Estimates for ideal, clean interfaces

When Pnma Ni2Si(100) on P63/mmc Ti2AlN(0001) is calculated with ML-predicted r2SCAN+rVV10, the work of separation per unit area is 4.91 J/m².
When I4/mmm WSi2(001) on Pm-3n V3Si(100) is calculated with ML-predicted r2SCAN+rVV10, the work of separation per unit area is 4.59 J/m².
We ran ML-predicted r2SCAN+rVV10 on R-3m LiPb(10-11) on R-3c AlF3(10-14) (remark: this method failed a lab check: work of separation) and found that its work of separation per unit area is 0.88 J/m².
We ran ML-predicted r2SCAN+rVV10 on the MoO2 (010) (tugarinovite type)–Ag (001) interface (remark: this method has passed no lab check, and failed one on pairs that react) and found that its interface separation energy is 0.84 J/m².